monolayer Bi2Te3 on Sb(0001) by ML-r²SCAN+rVV10 with HSE06 band edges (remark: this method failed a lab check) => electron barrier -0.66 eV
RhTe$_2$/1L-MoS$_2$ junction by ML-r²SCAN+rVV10 => unrelaxed work of separation 0.31 J/m²
WIrMn (P2$_1$/m) by ML-DFT (r2SCAN) => formation energy -0.17 eV per atom
junction between ZnCdSe (Zn content 43.75%) and In$_{0.5625}$Al$_{0.4375}$As$_{0.9375}$P$_{0.0625}$, coherently strained to (001)-oriented GaAs$_{0.0625}$Sb$_{0.9375}$ by ML-HSE06+SOC (remark: this method failed a lab check) => hole barrier from the first layer into the second -0.60 eV
Ta$_6$Nb$_4$NiIr (R-3m) by ML-DFT (r2SCAN) => formation energy -0.22 eV per atom
NbInGa6Sb8 (F-43m) by ML-hybrid DFT (HSE06) => estimated band gap 0.43 eV
Zn3In5 (Fm-3m), (110) surface by ML-DFT (r2SCAN) => surface energy 0.45 J/m²
BaIrAgAl$_2$ (Pmmn) by ML-DFT (r2SCAN) => estimated band gap 0.00 eV
Mg$_4$TeSe$_2$S (P-4m2), at 300 K by ML-r²SCAN+rVV10 => isotopically pure lattice thermal conductivity 11.0 W/(m K)
SrPd2S2O (R-3m) by ML-hybrid DFT (HSE06) => electronic permittivity 7.45
Ti$_2$BaSn$_2$C$_2$(0001) (P-3m1) by ML-DFT (r2SCAN) => work function 3.49 eV
IrPtInSb (Pmn21) by ML-DFT (r2SCAN) => plasma frequency 4.49 eV
GaFe$_6$RhO$_{12}$ (Pn-3m), temperature: 300 by ML-DFT (r2SCAN) => mean lattice thermal conductivity with one isotope of each element at 300 K by the Boltzmann equation in r2SCAN 15.5 W/(m K)
Pt(001) coating on α-MoB-structured MoB(110) by ML-r²SCAN+rVV10 (remark: this method failed a lab check) => work of separation 4.48 J/m²
Mn$_3$In$_4$ (Imm2) by ML-DFT (r2SCAN) => shear modulus 29.3 GPa
I4/mcm FeSn2(100) on P63mc MgO(10-10) by ML-r²SCAN+rVV10 with HSE06 band edges (remark: this method failed a lab check) => electron barrier 2.16 eV
Na(CH$_4$ON$_2$)Cl·H$_2$O (C2) by ML-r²SCAN+rVV10 => formation energy -0.91 eV per atom
fcc palladium, dilute solid solution of scandium by ML-DFT (r2SCAN) => heat of solution from its element -3.69 eV
Ag$_2$ZnSiS$_4$ (Pc) by ML-hybrid DFT (HSE06) => static dielectric constant 8.1
NiAl(110) coating on scheelite-structured CaMoO$_4$(112) by ML-r²SCAN+rVV10 (remark: this method failed a lab check) => work of separation 0.70 J/m²
zinc metatitanate(110) (C2/m) by ML-DFT (r2SCAN) => surface energy 0.83 J/m²
PbHf0.25Ti0.75O3/Ba0.5Pb0.5SnO3 on AgTaO3(001) by an ML model of a dielectric-dependent hybrid+SOC (remark: this method failed a lab check) => hole barrier from the first layer into the second 0.88 eV
P6322 BaAl2O4(0001) on P-3m1 SrMg2Bi2(0001), fit 2 by ML-r²SCAN+rVV10 with HSE06 band edges => valence offset (film less substrate) -4.65 eV
La2WTe6O18 (P3c1), (10-10) surface by ML-r²SCAN+rVV10 => surface energy 0.70 J/m²